* C$_6$H$_{16}$Cl$_2$P$_2$Ge (P$\bar{1}$, triclinic): ML-r2SCAN+rVV10 estimated dE_g^dir/d ln V 0.04 eV
* lanthanum yttrium tin oxide La$_2$Y$_2$Sn$_2$O (I4/mmm, tetragonal): ML-r2SCAN negative ratio of transverse to axial strain 0.254